1. Fe1 Nb8(100) surface (space group I4/mmm): ML-r²SCAN surface energy γ 2.45 J/m2
2. Sr in Co at 550 K: ML-r²SCAN intergranular segregation free energy -2.00 eV